ML-r²SCAN+rVV10 predicts that the calcium hexaboride-structured LaB6(111)/Au(111) interface (remark: this method failed a lab check) has a W_sep of 1.58 J/m².

ML-r²SCAN with HSE06's shift gives melt-quenched amorphous Si0.62Ba0.26Zr0.12O0.58N0.77 (remark: a learned potential made the glass; this method failed a lab check) a predicted Tauc-plot optical bandgap of 3.61 eV.

an ML model of the study of adsorption in HSE06+D4 (starting from r²SCAN's structures) gives the ZrMg(BO3)2 (01-12) surface (No. 148) a ΔE_ads(CO) at the HSE06-D4 level of -0.29 eV.

ML-DFT-r2SCAN gives PIr2O6 (No. 130) a predicted band gap of 0.00 eV.

ML-r²SCAN+rVV10 predicts that Ba3Sr3Bi2O (No. 44) has a formation enthalpy of -1.33 eV per atom.

ML-DFT-r2SCAN predicts that the Ca2LaGdGa2O8 (1 0 0) surface (No. 11) has a γ_surf of 1.06 J/m².

ML-DFT-r2SCAN predicts that Y6FePd2 (No. 14) has a predicted band gap of 0.00 eV.

ML-DFT-r2SCAN predicts that YAsO4·H2O (No. 2) has a CBM effective mass of 0.52 m0.

ML-DFT-r2SCAN gives BeInSiS4 (No. 2) (at 300 kelvin) an isotopically pure κ_ph of 2.73 W m⁻¹ K⁻¹.

ML-r²SCAN+rVV10 predicts that a neutral vacancy on the bromine sublattice (VBr) in CsRb2LiBr4 (No. 63) (bromine chemical potential at its upper limit) has a formation energy E_f of 4.20 eV.

ML-r²SCAN+rVV10 gives melt-quenched amorphous Si45S44Ge11 (remark: a learned potential made the glass) an elastic modulus (E) of 35.0 GPa.

ML-DFT-r2SCAN predicts that the Na2Pa2Ta2O11 (1 0 -1) surface (No. 15) has an ionization energy of 6.62 eV.